amorphous Ti74Co26 oxide | ML-r²SCAN (remark: a learned potential made the glass) | low-frequency dielectric constant 27
rhombohedral ordered GeTe₀.₅S₀.₅ [R3m, #160], vacancy on the S sublattice (V_{S}) | ML-r2SCAN+rVV10 with HSE06 band edges (remark: further charges may be stable) | E(0/-1) - E_VBM 0.1 eV
KCl(001) (rock salt type) covered by Ir(111) | ML-r2SCAN+rVV10 with HSE06 band edges | n-type barrier height 3.6 eV
orthorhombic Ti-Ni-Pt compound TiNi₂Pt(010) surface [Cmcm, #63] | ML-r²SCAN | surface energy 2.3 J/m^2